Estimates, from a fitted model

For each compound: ML-estimated band gap [eV]; ML-estimated volume per atom [Å³ per atom]; ML-estimated fusion temperature [K]
BaSe0.01S0.99 is 3.79 32.6 2342
LiIn0.8Ga0.2S2 is 3.48 21.9 1230
Cs6Zn0.95Mn0.05Se2O10 is 3.75 22.3 961
Mg0.27Mn0.73SiN2 is 3.74 10.87 1927
HfSnWSe5 is 0.89 24.1 1408
Ca3Sc2Zn2S2O5 [I4/mmm, tetragonal] is 3.71 14.67 1793
Sn2V2O7 is 1.70 11.06 1948
Cl4.2Cs2I1.8NaY is 5.37 35.1 1021
Cr0.8CuGa0.2S2 is 1.07 16.72 1348
AgIn2S4Tl is 1.96 23.7 1039
Sb0.6P1.4O3 is 4.01 15.64 699
SrZr0.9V0.1O3 is 3.04 13.62 2573
Er2Zn(SO4)2(TeO3)2 is 4.56 13.47 1152
TeMoNCl4F5 is 2.85 21.0 371
ErSeI is 2.92 33.7 1633
Ag2BaO2 is 2.85 18.49 1410